# Learned estimates of DFT results for known or invented materials

Compound & Symmetry & Theory & Total (electronic + ionic) dielectric constant \\
\hline
AgBr (silver(I) bromide) & P6$_{3}$mc & ML-r²SCAN & 6.16 \\
FrPaTe3 & Pm-3m & ML-r²SCAN and r²SCAN+rVV10 & 31.2 \\
InCr(YO3)2 & R-3 & ML-r²SCAN+U and HSE06 & 19.3 \\
Ba$_{3}$MnHf$_{2}$O$_{9}$ & P-3m1 & ML-r²SCAN+U and HSE06 & 28.4 \\